Surrogate-model predictions (not first-principles results)

compound & theory & remark & conduction band lineup (second layer measured from the first layer) [eV] \\
\hline
interface of Ge1−xSnx (x = 0.09375) with Si0.25Ge0.625Sn0.125 on a (001) In0.375Ga0.625As substrate & ML-HSE06 + spin-orbit coupling & this method failed a lab check & 0.24 \\
In0.1875Al0.125Ga0.6875As/Al0.5625Ga0.4375As0.125Sb0.875 on GaAs(110) & ML-HSE06 + spin-orbit coupling & this method failed a lab check & -0.03 \\
Mg0.3125Zn0.6875O/Al0.75Ga0.25N on AlN(0001) & ML-HSE06 + spin-orbit coupling & this method failed a lab check & 0.97 \\
interface of InAs1−xSbx (x = 0.5) with InxGa1−xP (x = 0.9375) on a (001) InP substrate & ML-HSE06 + spin-orbit coupling & this method failed a lab check & 0.16 \\
interface of Hg0.5Zn0.5S0.375Se0.625 with AlxGa1−xAs (x = 0.0625) on a (110) Ge substrate & ML-HSE06 + spin-orbit coupling & this method failed a lab check & 0.80 \\
interface of Si1−xGex (x = 0.96875) with AlxGa1−xAs (x = 0.75) on a (001) Si0.25Ge0.75 substrate & ML-HSE06 + spin-orbit coupling & this method failed a lab check & 0.04 \\
interface of GaSb with AlxGa1−xP (x = 0.6875) on a (001) InAs substrate & ML-HSE06 + spin-orbit coupling & this method failed a lab check & -0.50 \\
interface of CdS1−xSex (x = 0.1875) with InxAl1−xAs (x = 0.375) on a (001) InP substrate & ML-HSE06 + spin-orbit coupling & this method failed a lab check & 0.74 \\
In0.3125Al0.6875N/In0.375Al0.625N on In0.375Al0.625N(10−10) & ML-HSE06 + spin-orbit coupling & this method failed a lab check & -0.15 \\
GaAs0.5625Sb0.4375/Al0.6875Ga0.3125As0.5625P0.4375 on GaAs(001) & ML-HSE06 + spin-orbit coupling & this method failed a lab check & -0.12 \\
interface of In0.125Al0.8125Ga0.0625N with In0.3125Al0.4375Ga0.25N on a (0001) GaN substrate & ML-HSE06 + spin-orbit coupling & this method failed a lab check & -0.98 \\
GaSb/Zn0.75Cd0.25Se0.1875Te0.8125 on InP0.5625Sb0.4375(110) & ML-HSE06 + spin-orbit coupling & this method failed a lab check & 0.21 \\
GaAs0.1875P0.8125/In0.375Al0.375Ga0.25P on GaAs0.6875P0.3125(001) & ML-HSE06 + spin-orbit coupling & this method failed a lab check & -0.02 \\
interface of InAs1−xPx (x = 0.8125) with InxGa1−xP (x = 0.9375) on a (001) InAs substrate & ML-HSE06 + spin-orbit coupling & this method failed a lab check & 0.08 \\
interface of InAs with In0.1875Al0.8125As0.6875Sb0.3125 on a (001) GaSb substrate & ML-HSE06 + spin-orbit coupling & this method failed a lab check & 1.09 \\
interface of In0.25Ga0.75As0.25Sb0.75 with In0.5625Al0.25Ga0.1875P on a (001) In0.375Ga0.625As substrate & ML-HSE06 + spin-orbit coupling & this method failed a lab check & 0.15 \\
interface of Si1−xSnx (x = 0.03125) with Al0.75Ga0.25As0.375P0.625 on a (001) Si0.875Ge0.125 substrate & ML-HSE06 + spin-orbit coupling & this method failed a lab check & 0.21 \\
In0.625Al0.375P/Hg0.0625Zn0.9375Se0.875Te0.125 on InP(001) & ML-HSE06 + spin-orbit coupling & this method failed a lab check & -0.33 \\
GaAs0.8125P0.1875/In0.5Al0.5P on GaAs(110) & ML-HSE06 + spin-orbit coupling & this method failed a lab check & 0.05 \\
interface of AlP with In0.375Al0.3125Ga0.3125P on a (001) ZnSe substrate & ML-HSE06 + spin-orbit coupling & this method failed a lab check & 0.49 \\
interface of InxGa1−xSb (x = 0.1875) with In0.4375Al0.5625As0.6875Sb0.3125 on a (001) InP substrate & ML-HSE06 + spin-orbit coupling & this method failed a lab check & -0.06 \\
interface of InxGa1−xAs (x = 0.6875) with AlxGa1−xSb (x = 0.375) on a (001) InAs substrate & ML-HSE06 + spin-orbit coupling & this method failed a lab check & 1.23 \\
Ge/GaAs0.8125P0.1875 on Ge(110) & ML-HSE06 + spin-orbit coupling & this method failed a lab check & 0.07 \\
In0.75Al0.25As/GaP0.0625Sb0.9375 on GaSb(001) & ML-HSE06 + spin-orbit coupling & this method failed a lab check & 0.51 \\
Hg0.5625Zn0.4375Se/In0.875Ga0.125P on GaAs(110) & ML-HSE06 + spin-orbit coupling & this method failed a lab check & 0.81 \\
interface of InxAl1−xAs (x = 0.8125) with GaAs1−xPx (x = 0.5625) on a (001) GaAs substrate & ML-HSE06 + spin-orbit coupling & this method failed a lab check & 0.58 \\
interface of Hg0.375Zn0.0625Cd0.5625Se with HgxMg1−xS (x = 0.375) on a (110) GaSb substrate & ML-HSE06 + spin-orbit coupling & this method failed a lab check & 0.49 \\
In0.1875Al0.8125Sb/In0.375Al0.625As on InP(001) & ML-HSE06 + spin-orbit coupling & this method failed a lab check & -0.17 \\
GaN/Mg0.1875Zn0.8125O on Mg0.25Zn0.75O(10−10) & ML-HSE06 + spin-orbit coupling & this method failed a lab check & -0.07 \\
In0.3125Al0.3125Ga0.375N/Al0.5Ga0.5N on Mg0.0625Zn0.9375O(0001) & ML-HSE06 + spin-orbit coupling & this method failed a lab check & 0.98 \\
interface of InxAl1−xAs (x = 0.375) with Al0.625Ga0.375As0.5625Sb0.4375 on a (001) GaSb substrate & ML-HSE06 + spin-orbit coupling & this method failed a lab check & 0.28 \\
interface of AlxGa1−xAs (x = 0.8125) with GaAs1−xPx (x = 0.75) on a (001) GaAs substrate & ML-HSE06 + spin-orbit coupling & this method failed a lab check & -0.05 \\